formula, space group, theory, heat of formation [eV/atom]
BeGeN2, Pna21, ML-HSE06, -0.7